Estimates for ideal, clean interfaces

## tetragonal NbPd₃ (001)/trigonal Co₂AlSi₂ (0001) junction
ML-predicted r2SCAN+rVV10 results
interfacial work of separation: 4.04 J/m2

## SnO2-terminated cubic perovskite-type BaSnO₃ (001) covered by K (110)
ML-predicted r2SCAN+rVV10 results
remark: this method failed a lab check: a work of adhesion's change between two substrates
interfacial work of separation: 1.71 J/m2

## cubic YB₁₂ (111)/zinc-blende BN (111)B junction
ML-predicted r2SCAN+rVV10 results
remark: this method failed a lab check: work of separation
interfacial work of separation: 4.52 J/m2

## hexagonal MoP (101̄1)/D0a Cu₃Al (100) junction
ML-predicted r2SCAN+rVV10 results
interfacial work of separation: 3.25 J/m2

## trigonal TiS₂ (0001)/hexagonal Si₃N₄ (112̄0) junction
ML-predicted r2SCAN+rVV10 results
interfacial work of separation: 0.88 J/m2

## cubic TiN (100)/tetragonal MnO₂ (110) junction
ML-predicted r2SCAN+rVV10 results
remark: this method failed a lab check: work of separation
interfacial work of separation: 2.64 J/m2

## orthorhombic CaAg (111)/tetragonal PbTiO₃ (210) junction
ML-predicted r2SCAN+rVV10 results
remark: this method failed a lab check: work of separation
interfacial work of separation: 1.77 J/m2

## cubic Ni₃Ge (100)/1T-PtTe₂ (0001) junction
ML-predicted r2SCAN+rVV10 results
interfacial work of separation: 2.48 J/m2

## hexagonal LaCu₂ (0001)/orthorhombic Cd₂GeAs₄ (100) junction
ML-predicted r2SCAN+rVV10 results
remark: this method failed a lab check: work of separation
interfacial work of separation: 1.79 J/m2

## body-centered cubic K (100)/cubic LuS (100) junction
ML-predicted r2SCAN+rVV10 results
interfacial work of separation: 0.34 J/m2

## CsCl-type YAg (100)/rock-salt NbN (100) junction
ML-predicted r2SCAN+rVV10 results
interfacial work of separation: 2.82 J/m2

## cubic BaMoO₃ (100)/cubic SrS (100) junction
ML-predicted r2SCAN+rVV10 results
remark: this method failed a lab check: work of separation
interfacial work of separation: 0.85 J/m2

## R-3m RbErS2(0001) on R-3m RbSmO2(10-14)
ML-predicted r2SCAN+rVV10 results
interfacial work of separation: 0.24 J/m2

## Ca(001) on Ta2C(0001) (anti-CdI2 structure)
ML-predicted r2SCAN+rVV10 results
remark: this method has passed no lab check, and failed one on pairs that react
interfacial work of separation: 2.14 J/m2

## cubic LaMg₂ (110)/hexagonal Ti (101̄1) junction
ML-predicted r2SCAN+rVV10 results
interfacial work of separation: 2.5 J/m2

## orthorhombic PdS₂ (001)/cubic FeS₂ (100) junction
ML-predicted r2SCAN+rVV10 results
interfacial work of separation: 0.6 J/m2

## orthorhombic Sr₃Sn₂O₇ (100)/cubic NaCl (110) junction
ML-predicted r2SCAN+rVV10 results
interfacial work of separation: 0.52 J/m2

## layered hexagonal MgMoN₂ (101̄2)/orthorhombic CuSbS₂ (001) junction
ML-predicted r2SCAN+rVV10 results
interfacial work of separation: 0.88 J/m2

## monoclinic NbSb₂ (001)/cubic GeTe (110) junction
ML-predicted r2SCAN+rVV10 results
remark: this method failed a lab check: work of separation
interfacial work of separation: 1.7 J/m2

## monoclinic NbSb₂ (101̄)/cubic K₂Pt (111) junction
ML-predicted r2SCAN+rVV10 results
remark: this method failed a lab check: work of separation
interfacial work of separation: 0.94 J/m2

## trigonal Li₂ZrF₆ (101̄0)/cubic Ca₃SnO (110) junction
ML-predicted r2SCAN+rVV10 results
interfacial work of separation: 0.54 J/m2

## tetragonal Ti₅Se₄ (110)/L12 Ni₃Si (100) junction
ML-predicted r2SCAN+rVV10 results
interfacial work of separation: 2.48 J/m2

## hexagonal PbI₂ (0001)/orthorhombic YCuS₂ (100) junction
ML-predicted r2SCAN+rVV10 results
interfacial work of separation: 0.25 J/m2

## C (110) (diamond type) covered by TiAl (101)
ML-predicted r2SCAN+rVV10 results
remark: this method failed its lab check
interfacial work of separation: 4.77 J/m2

## trigonal SrZn₂As₂ (0001)/trigonal HfS₂ (0001) junction
ML-predicted r2SCAN+rVV10 results
interfacial work of separation: 0.35 J/m2

## fluorite-type PtIn₂ (110)/tetragonal SnO₂ (110) junction
ML-predicted r2SCAN+rVV10 results
remark: this method failed a lab check: work of separation
interfacial work of separation: 1.36 J/m2

## cubic HfRu (111)/cubic HgF₂ (111) junction
ML-predicted r2SCAN+rVV10 results
remark: this method failed a lab check: work of separation
interfacial work of separation: 3.61 J/m2

## rhombohedral Ti₈C₅ (0001)/cubic TiRu (100) junction
ML-predicted r2SCAN+rVV10 results
interfacial work of separation: 5.21 J/m2

## hexagonal ZrB₂ (101̄1)/orthorhombic Cu₂SnTe₃ (010) junction
ML-predicted r2SCAN+rVV10 results
interfacial work of separation: 1.68 J/m2

## Fm-3m Th(111) on Fddd TiGe2(111)
ML-predicted r2SCAN+rVV10 results
interfacial work of separation: 2.78 J/m2

## cubic TmAu (111)/NaCl-type PaN (100) junction
ML-predicted r2SCAN+rVV10 results
interfacial work of separation: 2.11 J/m2

## tetragonal MoO₂ (100)/TaN (101̄0) (P6̄m2) junction
ML-predicted r2SCAN+rVV10 results
interfacial work of separation: 1.43 J/m2